Estimates from a network trained on simulations for real and hypothetical materials.

When a-Ge11Sn13Te76 is calculated with ML-r2SCAN+rVV10 (remark: a learned potential made the glass), the formation energy is 0.03 eV per atom. We ran ML-r2SCAN meta-GGA on a dilute Ir solute in Mo (space group Im-3m) and found that its solution energy relative to the elemental solute is 0.34 eV. We ran ML-r2SCAN meta-GGA on CaY2Ir9 (space group R-3m) and found that its plasma frequency is 3.07 eV. We ran ML-r2SCAN+rVV10 on amorphous 57HfO2-43SiO2 (mol%) (remark: a learned potential made the glass) and found that its density is 6.16 g/cm^3. When the CaPd4B3 (104) surface (space group P4/mmm, #123) is calculated with ML-r2SCAN meta-GGA, the workfunction is 4.18 eV. When cubic ZnSe(110) covered by cubic Rb2Se(110) is calculated with ML-r2SCAN+rVV10 with HSE06 band edges, the valence band discontinuity ΔEv (positive if higher in Rb2Se) is -0.23 eV. We ran ML-HSE06 hybrid DFT on the point defect F_O in CaSO4 (space group Cmcm, #63) (remark: further charges may be stable) and found that its charge-state transition level (0/-) referenced to the VBM is 3.75 eV. We ran ML-r2SCAN meta-GGA on a-Fe57H30Ta13 (remark: a learned potential made the glass; the modulus is about 15% above a fully relaxed glass's) and found that its Young's modulus is 141 GPa. When Zn(0001) in contact with Si2N2O(010) is calculated with ML-r2SCAN+rVV10 with HSE06 band edges, the Schottky barrier to the conduction band is 4.06 eV. We ran ML-r2SCAN+rVV10 on monoclinic TaSe3(10-1) deposited on rhombohedral ZnPdF6(0001) (remark: this method failed a lab check) and found that its work of separation (WoS) is 0.77 J/m². We ran ML-r2SCAN meta-GGA on YAg(SO4)2 (space group P21/m) and found that its estimated band-gap energy is 4.10 eV. We ran ML-HSE06 + spin-orbit coupling on the ZnSe/ZnSe1−xTex (x = 0.5) heterojunction, strained to MgS0.25Te0.75 (001) (remark: this method failed a lab check) and found that its valence band discontinuity ΔEv (positive if higher in ZnSe) is -0.29 eV. We ran ML-HSE06 hybrid DFT on the point defect Ni_Si in Cu2ZnSiTe2S2 (space group C2, #5) (remark: further charges may be stable) and found that its charge-state transition level (0/-) referenced to the VBM is 0.25 eV. When PtAuIn2 (space group P-3m1, #164) is calculated with ML-r2SCAN meta-GGA, the compression modulus is 104 GPa. We ran ML-r2SCAN meta-GGA on the (21-32) surface of Sr2InGePt8 (space group P6mm) and found that its workfunction is 4.11 eV. We ran ML-HSE06 hybrid DFT on ZnCdInHg3OF11 (space group C2/c, #15) and found that its estimated band-gap energy is 2.83 eV.